ML-r2SCAN with HSE06's shift predicts that a-Ta-Y-Al-O (cation ratio Ta:Y:Al = 51:31:18) (remark: a learned potential made the glass; this method failed a lab check) has an estimated Tauc gap of 4.94 eV. ML-r2SCAN with HSE06's shift predicts that amorphous germanium-antimony-selenium (22 at.% Ge, 6 at.% Sb and 72 at.% Se) (remark: a learned potential made the glass; this method failed a lab check) has an estimated Tauc gap of 1.66 eV. ML-r2SCAN with HSE06's shift predicts that amorphous Zn43W27Ag19Ga11 oxide (remark: a learned potential made the glass; this method failed a lab check) has an estimated Tauc gap of 3.62 eV. ML-r2SCAN with HSE06's shift gives a-Ta-Zr-Nb-O (cation ratio Ta:Zr:Nb = 42:36:22) (remark: a learned potential made the glass; this method failed a lab check) an estimated Tauc gap of 4.47 eV. ML-r2SCAN with HSE06's shift gives a-Ti-Sc-Ta-O (cation ratio Ti:Sc:Ta = 45:43:12) (remark: a learned potential made the glass; this method failed a lab check) an estimated Tauc gap of 4.29 eV. ML-r2SCAN with HSE06's shift gives amorphous Sb50Mo16Te34 (remark: a learned potential made the glass; this method failed a lab check) an estimated Tauc gap of 0.68 eV. ML-r2SCAN with HSE06's shift predicts that amorphous Lu81Bi19 oxide (remark: a learned potential made the glass; this method failed a lab check) has an estimated Tauc gap of 3.75 eV. ML-r2SCAN with HSE06's shift predicts that amorphous Ni48Na33B19 oxide (remark: a learned potential made the glass; this method failed a lab check) has an estimated Tauc gap of 3.98 eV.